Properties predicted by machine learning for known or invented materials (not calculations):

CdBr₂(0001) [4H polytype] grown on SrSiO₃(101̄) by ML-r2SCAN+rVV10 (remark: this method failed a lab check) => work of separation 0.25 J/m²
F6 Li1 Ni1 Sr1 in #163, fluorine vacancy diffusion, ion charge: -1, path: the easiest by ML-r2SCAN+U on a learned potential's paths => migration barrier 0.33 eV
Ge2 O6 Pt1 in #14 by ML-r²SCAN => energy of formation -1.40 eV/atom
Fd-3m ZrW2(110) on I4/m Ba2CaWO6(001), fit 2 by ML-r2SCAN+rVV10 with HSE06 band edges (remark: this method failed a lab check) => electron barrier 0.48 eV
RhPb on InAlP2(110) by ML-r²SCAN => interface energy 0.37 J/m²
amorphous zinc tungsten gallium oxide (Zn₀.₈₃W₀.₀₉Ga₀.₀₈O₁.₂₂) by ML-r²SCAN (remark: a learned potential made the glass) => static dielectric constant 13.8
monolayer PtSe2 on 1T-TaSe2 by ML-r2SCAN+rVV10 => unrelaxed work of separation 0.29 J/m²
Al(100)/CaSO₄(001) stack by ML-r2SCAN+rVV10 with HSE06 band edges (remark: this method failed a lab check) => electron barrier 3.36 eV
Ag1 Ce3 S7 Si1 in #173, sulfur vacancy (V_S), in the growth limit that most favours this defect by ML-r2SCAN with HSE06 band edges (remark: further charges may be stable) => formation energy with Fermi level in mid gap 1.56 eV
At2 Be1 O11 P1 Re1 in #33 by ML-r²SCAN => shear modulus 22.9 GPa
Hf1 Mn1 N2 in #123, (100)-oriented surface by an ML model of the study of adsorption in HSE06+D4 (starting from r2SCAN's structures) => adsorption energy of F by HSE06+D4 -1.90 eV
crystalline Tc₃Ta on top of a-ZrO₂, interfacial oxygen 4.5 nm⁻² by ML-r²SCAN (remark: a learned potential made the glass) => unrelaxed work of separation 3.00 J/m²
Al8 Cu1 Hf2 in #47 by ML-r²SCAN => shear modulus 66 GPa
Al1 Co2 Cu1 La2 S8 in #2 by ML-r²SCAN => estimated band gap 0.36 eV
As1 Ca1 F1 O4 Sr1 in #15, substitutional carbon on the arsenic site (C_As) by ML-HSE06 (remark: further charges may be stable) => transition level above valence band (0/-1) 1.90 eV
Hg2HfO4 in Fddd, interstitial Hf by ML-r2SCAN+rVV10 with HSE06 band edges (remark: further charges may be stable) => transition level above valence band (+1/0) 2.63 eV
KRb5Br6 in C2/m by ML-HSE06 => estimated band gap 5.57 eV
B2 Ba2 Mg1 S6 in #12, (010)-oriented surface by ML-r²SCAN => surface energy 0.40 J/m2
1L GaSe/Au(110) by ML-r2SCAN+rVV10 => unrelaxed work of separation 0.59 J/m²
P in Cmce, dilute Al solute by ML-r2SCAN+rVV10 => heat of solution from its element 0.40 eV
Pb-ended PbTiO₃(100) (tetragonal perovskite structure) covered by TiAl(101) by ML-r2SCAN+rVV10 with HSE06 band edges => electron barrier 0.59 eV
Hg0.5Cd0.5S/Cd0.5Mg0.5S on InP(001) by ML-HSE06 with spin–orbit coupling (remark: this method failed a lab check) => hole barrier from the first layer into the second 0.64 eV
amorphous Se-Ga-As-Ge (39 at.% Ga, 13 at.% As and 5 at.% Ge, balance Se) by ML-r2SCAN with HSE06's shift (remark: a learned potential made the glass; this method failed a lab check) => estimated Tauc gap 1.38 eV
1L SnS/Ta₂Se by ML-r2SCAN+rVV10 => unrelaxed work of separation 0.34 J/m²